Approximate values from a learned model for materials that may not exist (not calculations).

At the ML-HSE06 with spin-orbit coupling where it matters, over all directions level, tetragonal Al1 In1 Mn1 Se4 [I-4] shows a CBM effective mass of 0.32 mₑ.
According to ML-r2SCAN meta-GGA, rhombohedral Al2 Be1 C2 [R3m] has a CBM effective mass of 0.36 mₑ.
According to ML-r2SCAN+rVV10, monoclinic Ag1 F1 O4 [C2/m] has a CBM effective mass of 3.1 mₑ.
At the ML-r2SCAN+rVV10 level, triclinic Ag2 Ga3 In3 Se10 [P1] shows a CBM effective mass of 0.162 mₑ.